Estimated by a model fitted to DFT

| formula | functional | remark | result |
|---|---|---|---|
| Ni (001)/CaMoO$_4$ (001) (scheelite type) interface | estimated r2SCAN+rVV10 | this method failed a lab check: a work of adhesion's change between two substrates | work of interfacial separation per unit area 1.31 J m⁻² |
| monoclinic Sr$_2$B$_2$O$_5$ (101)/orthorhombic Si$_2$N$_2$O (110) | estimated r2SCAN+rVV10 | - | interface separation energy 1.73 J m⁻² |